Values estimated by a neural network (not first-principles results).

ML-hybrid DFT (HSE06) gives CdInGaO$_{4}$ [P$\bar{1}$, #2] an optical dielectric constant of 3.77.
ML-r2SCAN with HSE06 band edges gives Ni on Cu's site in Cu2InAlS4 [I-42m] (remark: further charges may be stable) a (+/0) defect level above the top of the valence band of 0.74 eV.
ML-r2SCAN+rVV10 with HSE06 band edges predicts that NaCl-type InTe(100) deposited on trigonal MgO$_{2}$H$_{2}$(0001) (remark: this method failed a lab check) has a Schottky barrier height for electrons of 5.11 eV.
ML-DFT (r2SCAN) predicts that Sr$_{2}$CaNb$_{6}$O$_{18}$ [C2, #5] has a hole effective mass of 3.6 mₑ.